Q: What does ML-r2SCAN meta-GGA give for a (001) slab of Ge2MoO7 in Cm?
A: The ionization potential is 8.57 eV.